# Output of a DFT surrogate for known or invented materials (not first-principles results)

## strontium metaniobate [No. 200], migration of the O vacancy, ion charge: -2, path: the easiest
ML-r2SCAN on a learned potential's paths results
diffusion barrier: 0.67 eV